Calculated results with some random noise added

## rock-salt MgO, Na_Mg-Sc_Mg pair
approximate HSE06 results
neutral-state association energy: 6.63 eV

## monoclinic HfO2 (space group P21/c), Sr at a Hf site next to Zr substituting for Hf
approximate HSE06 results
remark: the host may rearrange around Sr_Hf(0)
neutral binding energy: -0.62 eV

## 4H-SiC (space group P63mc), nearest-neighbor pair of Ge at a Si site and substitutional B on the C sublattice
approximate HSE06 results
binding energy associated with B_C(-1) + Ge_Si(0) → B_C–Ge_Si(-1): 0 eV

## silicon, complex of a single C atom replacing Si and substitutional Bi on the Si site at nearest-neighbour separation
approximate HSE06 results
binding energy (attraction positive) for Bi_Si(+1) + C_Si(0) → Bi_Si–C_Si(+1): -0.06 eV

## 2H-AlN, Ga_Al-Zr_Al pair
approximate HSE06 results
equilibrium binding energy at mid-gap: 0.06 eV

## rutile GeO2, nearest-neighbor pair of a vacancy on the O site and substitutional Sb on the Ge sublattice
approximate HSE06 results
binding energy (positive if they attract) (between neutral defects): 0.75 eV

## zinc-blende GaAs, Be on Ga's site next to Te on As's site
approximate HSE06 results
binding energy of the 0 complex: 0.21 eV

## zinc-blende GaP (space group F-43m), Si substituting for Ga immediately neighbouring Zn occupying one Ga site
approximate HSE06 results
equilibrium binding energy at the valence band's top: 0.55 eV

## bixbyite Y2O3, Hf_Y-Si_Y pair
approximate HSE06 results
defect-pair binding energy for Hf_Y(-1) + Si_Y(-1) → Hf_Y–Si_Y(-2): 0.54 eV

## tetragonal SrTiO3, Sr monovacancy and one H atom in an interstitial position side by side
approximate HSE06 results
remark: sensitive to the host's soft mode; the perfect host can distort, which the reference lacks; the host may rearrange around v_Sr(0)
neutral-state association energy: 3.24 eV

## low quartz (SiO2), 1NN complex of a single As atom replacing Si with one Mg atom in place of a host Si atom
approximate HSE06 results
complex binding energy, As_Si(+1) + Mg_Si(-1) → As_Si–Mg_Si(0): 1.65 eV

## wurtzite GaN (space group P63mc), N monovacancy next to a single C atom replacing N
approximate HSE06 results
binding energy when E_F lies at mid-gap: 0.63 eV

## 2H-MoS2 (space group P63/mmc), W substituting for Mo paired with a single Cl atom replacing S at nearest-neighbour distance
approximate HSE06 results
fixed-charge binding energy (q = 0): -0.02 eV

## sinoite (Si2N2O), vacancy of O next to a vacancy of O
approximate HSE06 results
binding energy (positive if they attract) (v_O(-1) + v_O(0) → v_O–v_O(-1)): 0.9 eV

## bulk hexagonal BN, nearest-neighbour configuration of O at a site normally held by N and a single N atom replacing B
approximate HSE06 results
remark: N_B(+2) may not be converged
complex binding energy with E_F at the valence band's top: -1.27 eV

## zinc-blende BAs, nearest-neighbor pair of a C_As substitution and an As_B substitution
approximate HSE06 results
remark: As_B–C_As(+1) can rearrange into a lower defect; As_B–C_As can rearrange into a lower defect
Fermi-level-dependent binding energy at the valence band's top: 1.87 eV

## β-Ga2O3 (space group C2/m), N on O's site next to Ti on Ga's site
approximate HSE06 results
E_B (neutral): 1.84 eV

## monoclinic ZrO2 (space group P21/c), Ta_Zr-V_O complex
approximate HSE06 results
binding energy of the 0 complex: 0.61 eV

## HfZrO4 (space group Pc), vacant O site immediately neighbouring Ta occupying one Hf site, an ordered alloy
approximate HSE06 results
remark: some electrons of Ta_Hf–v_O(-5) may be the host's own; Ta_Hf–v_O(-5) may not be converged; some electrons of Ta_Hf(-4) may be the host's own
binding energy (positive if they attract) (Fermi level at the conduction band's bottom): 0.59 eV